Machine-learning estimates, not calculations

estimated r2SCAN+rVV10 predicts that Pm-3m Pd3Sn(100) on P63/mmc BaAgP(10-10) (remark: this method failed a lab check: work of separation) has an ideal work of separation of 1.8 J/m2.
estimated r2SCAN+rVV10 predicts that Pnma PtGe(011) on I4/mmm NbGa3(101) has an ideal work of separation of 2.3 J/m2.
estimated r2SCAN+rVV10 gives Pm-3m TiRe(111) on Pm-3m SmRh(111) an ideal work of separation of 4.3 J/m2.
estimated r2SCAN+rVV10 predicts that P4/nmm WO3(001) on P-43m Cu3TaTe4(100) has an ideal work of separation of 0.4 J/m2.
estimated r2SCAN+rVV10 predicts that P4/mmm MnIr(110) on Fm-3m Pd(110) has an ideal work of separation of 4.5 J/m2.
estimated r2SCAN+rVV10 gives R3m NiS(11-20) on R-3c AlF3(11-20) (remark: this method failed a lab check: work of separation) an ideal work of separation of 0.3 J/m2.
estimated r2SCAN+rVV10 gives P6422 TaSi2(10-10) on P42/mnm ZnF2(110) (remark: this method failed a lab check: work of separation) an ideal work of separation of 1.6 J/m2.
estimated r2SCAN+rVV10 gives Pm-3m PrB6(111) on Fd-3m ZnGa2O4(111) (remark: this method failed a lab check: work of separation) an ideal work of separation of 1.9 J/m2.
estimated r2SCAN+rVV10 predicts that P-3m1 Zr5Te6(11-20) on P63/m Ti3Se4(10-10) has an ideal work of separation of 1.3 J/m2.
estimated r2SCAN+rVV10 gives P63/mmc Sm(0001) on I-42d ZnGeP2(101) (remark: this method failed a lab check: work of separation) an ideal work of separation of 2.4 J/m2.
estimated r2SCAN+rVV10 predicts that I4/mmm Pt2Si(101) on Pm-3m HfRu(111) has an ideal work of separation of 3.9 J/m2.
estimated r2SCAN+rVV10 predicts that Fd-3m YPt2(100) on Cmcm YGe3(010) has an ideal work of separation of 3.1 J/m2.